Machine-learning estimates, not calculations

We ran estimated HSE06 on the B_Ge substitutional defect immediately neighbouring the Zn-on-Ge substitution in germanium and found that its pair binding energy for a Fermi level at mid-gap is -0.6 eV.